Learned estimates of DFT results for possibly hypothetical materials (not simulated directly).

ML-r2SCAN+U run on Ba2AlNbO6 [Fm-3m], (111) surface, from the bulk band edges finished: IP = 4.57 eV
ML-r2SCAN+rVV10 run on C28H26N2Tc2 [P-1] finished: electron effective mass = 11.0 mₑ
ML-r2SCAN+rVV10 with HSE06 band edges run on cubic ScSe(100)/tetragonal NiSi3P4(100) stack (remark: this method failed a lab check) finished: electron Schottky barrier = 0.66 eV
ML-r2SCAN run on LiGa8B3As12 [Pc] finished: estimated bandgap = 0.21 eV
ML-r2SCAN run on a-Al15Ta14.7Si3.7O66.6 (remark: a learned potential made the glass) finished: formation energy per atom = -3.00 eV per atom
ML-HSE06 run on Cs6TlGaSb4 [Cm], (12-1) face, from the bulk band edges finished: IP = 2.62 eV
an ML model of a dielectric-dependent hybrid + SOC run on interface of La0.5Bi0.5ScO3 with PbTiO3, coherently strained to (001)-oriented PbSnO3 (remark: this method failed a lab check) finished: CBO (second layer relative to the first layer) = -1.13 eV
ML-r2SCAN+rVV10 run on a-Hf19Nb10.4Ge2.2O68.4 (remark: a learned potential made the glass) finished: mass density (ρ) = 7.24 g/cm3